Machine-learning estimates, not calculations

crystal	space group	case	functional	migration barrier [eV]
cubic SiC	F-43m	Co hopping between interstitial positions, 3C, +2 charge state	ML-r2SCAN	2.42